Within ML-r2SCAN+U and HSE06, triclinic LiFeSO$_4$Cl (P$\bar{1}$) is found to have an absolute infrared intensity of the most intense band of 967 km/mol.
Within ML-r2SCAN, tetragonal Ga-Ir-Pt compound Ga$_5$IrPt$_4$ (P4/mmm) is found to have an elastic tensor component C$_{33}$ of 231 GPa.
orthorhombic Sc$_6$Ru$_5$Sb (scandium ruthenium antimonide) (Immm) was studied in ML-r2SCAN, where its interband imaginary permittivity ε″ at 1.5 eV equals 20.
Within ML-r2SCAN+rVV10, orthorhombic Cd$_8$Mn$_4$Te$_3$Se$_9$ (Pmmm) is found to have a minimum lattice thermal conductivity of 0.43 W/(m·K).
orthorhombic Ti$_4$Hf$_4$SrBaAs (Amm2) was studied in ML-r2SCAN, where its R(450 nm) equals 50 %.
tetragonal Co-Fe-Mg compound CoFe$_2$Mg (P4/mmm) was studied in ML-r2SCAN, where its bulk modulus equals 113 GPa.
Within ML-r2SCAN, Ba5NaZn2Cu2P3O17 (P-1) is found to have a density of states effective mass of holes of 10 m_0.
orthorhombic SbV$_3$O$_8$ (Immm) was studied in ML-r2SCAN+U, where its magnetization equals 0.40 T.